MgV3N4 (#65) by ML-r2SCAN -> estimated E_gap 0.00 eV
Ni3Se2(01-12)/AlN(0001)A interface by ML-r2SCAN+rVV10 with HSE06 band edges (remark: this method failed a lab check) -> electron Schottky barrier 2.68 eV
potassium pentafluoroaluminate (#123) by ML-r2SCAN -> total (electronic + ionic) dielectric constant 5.52
Ag2AuSiTe4 (#121) by ML-r2SCAN+rVV10 -> Drude plasma frequency 2.59 eV